Rough figures, taken from calculations and perturbed at random.

Method: approximate DFT (r2SCAN); property: activation energy of diffusion; structure: Nb-vacancy-assisted migration of Nb-site Cu in bcc Nb; value: 3.68 eV.
Within the approximate r2SCAN (VASP, on a learned potential's structure, coarse mesh) approximation, the segregation energy per defect for a Σ5(210) grain boundary in Cu with S for its tight atom, in a 2-fold cell takes the value -0.9 eV.
The approximate hybrid DFT (HSE06) functional places the top of the highest hop in which the guest moves for Cu migration by the vacancy mechanism in ZnTe (F-43m, zinc-blende, on Zn's site, paired with a vacancy of Zn, charge -3) (remark: The guest and the vacancy have formal charges of one sign, so they may repel, and be kept together only by the definition) at 1.16 eV.
The entry for the Ga–Ti complex (GaSi–TiSi) in 4H-SiC records the approximate DFT (r2SCAN) binding energy (positive if they attract) (Ga_Si(-1) + Ti_Si(0) → Ga_Si–Ti_Si(-1)) as 0.13 eV.
The value we adopt for the approximate DFT (r2SCAN) vacancy formation energy of W-vacancy-assisted migration of W-site Ni in bcc W is about 4.20 eV.
Approximate r2SCAN+rVV10 with HSE06 band edges electron barrier from the lower sheet into the upper for the MgBr2/WSe2 vdW heterojunction: about 1.50 eV.
Turning to the boron dopant occupying germanium site 5, next to 4 Ti and 2 Ge atoms, in layer 1 of the interface between Si0.5Ge0.5 and amorphous Ti0.50(Si,Ge)0.50 (wide sample 9), the approximate r2SCAN (Ansatz, unrelaxed) segregation energy from the bulk amounts to 0.2 eV.
Property: transition level above valence band (-1/-2); system: the Hf–Hf complex (HfSi–HfSi) in beta-Si3N4; approximate hybrid DFT (HSE06) value: about 5.2 eV.
Our approximate hybrid DFT (HSE06) estimate of the metastable transition level above valence band (+6/+5) for the C–Ti complex (CO–TiHf) in ferroelectric orthorhombic HfO2 (remark: the host may rearrange around C_O–Ti_Hf(+6); C_O–Ti_Hf(+6) may not be converged) is 2.5 eV.
[approximate DFT (r2SCAN)] The top of the highest hop in which the guest moves for Cl migration by the vacancy mechanism in BeO (P63mc, wurtzite, on O's site, paired with a vacancy of O, charge +1) (remark: At the highest saddle the closed shell isn't the lowest electronic state) is 4.68 eV.
